Estimated by a model fitted to DFT

Compound	System	Functional	Binding energy of the complex ((Si_C–V_Si)^{1+} formed from Si_C^{1+} + V_Si^{0}, > 0 is attractive) [eV]
4H-SiC	Si-on-C antisite defect paired with a missing Si atom (Si_C–V_Si)	ML-estimated HSE06 hybrid DFT	3.18